Throughout this document, values are a machine-learned model's estimates of what the named functional would produce, not calculations or measurements. Some random noise has been added.

For the complex formed when a single Ag interstitial joins the In4V complex in Si, we find the ML-estimated hybrid DFT (HSE06) neutral-interstitial binding energy to be 1.8 eV.
What does ML-estimated hybrid DFT (HSE06) give for the binding energy (positive if they attract) (between neutral defects) of an antimony atom occupying a silicon lattice site adjacent to a sodium atom occupying a silicon lattice site in zinc-blende SiGe (chemically ordered alloy)? about 1.51 eV.
Entry for a vacancy whose nearest neighbours include two In and one S in diamond-cubic Ge (Fd-3m, cubic): ML-estimated hybrid DFT (HSE06) total complex binding energy (summed formation energies of the neutral constituents minus that of the neutral cluster) = 4.1 eV.
Method: ML-estimated DFT (r2SCAN); property: best-site segregation energy; structure: N on the Si sublattice at the interface that SiGe(110) forms with hafnium monosilicide (remark: an idealized interface); value: -3.1 eV.
Based on ML-estimated hybrid DFT (HSE06), the capture energy (drop in energy on adding one neutral interstitial to the neutral cluster) for an interstitial O atom bound to a dopant-vacancy complex of composition Be3V in diamond-cubic Ge is estimated at about 3.4 eV.
ML-estimated r²SCAN+rVV10 work of separation (relaxed separated slabs minus the joined interface, per unit area, with the impurity on its preferred side) for a film of molybdenum(110) on calcium fluoride (111) with 7.9 N atoms per square nanometre at the interface (remark: this method failed a lab check: a work of adhesion's change between two substrates): 0.62 J m-2.
Within the ML-estimated DFT (r2SCAN) approximation, the interface segregation energy (lowest-energy interface site minus semiconductor bulk site) for the Cu_i defect at the buried interface of BaGe6 (relaxed from COD 4341768)-covered silicon(001) (remark: an idealized interface) takes the value -1.75 eV.
ML-estimated r²SCAN+rVV10 | Al3Sc(111)/magnesium fluoride (110) with 5.9e14 atoms/cm² of C between film and substrate (remark: this method failed a lab check: a work of adhesion's change between two substrates) | interfacial work of separation | 0.87 J m-2
Turning to a complex of a Cd-for-W substitution and a H-for-S substitution (Cd_W–H_S) in 2H-tungsten disulphide, the ML-estimated hybrid DFT (HSE06) E_b for neutral defects (isolated defects minus complex) amounts to 2.0 eV.
Next is Co replacing Si paired with an interstitial Pd atom in sinoite (disilicon dinitride oxide), where ML-estimated hybrid DFT (HSE06) puts the complex binding energy (energy cost of separating the pair) for neutral pair from neutral constituents at about 5.0 eV.
We report the ML-estimated r²SCAN+rVV10 relaxed work of separation (impurity left on the energetically preferred surface) for the silver(001)/Ti-ended Ti2SC(0001) interface with S at a coverage of 2/3 ML (remark: this method has passed no lab check, and failed one on pairs that react) as about 1.1 J m-2.
Turning to P on Ge's site next to interstitial Zn in diamond-cubic Ge (Fd-3m), the ML-estimated hybrid DFT (HSE06) binding energy Eb (positive means attraction) for neutral pair from neutral constituents amounts to 0.86 eV.
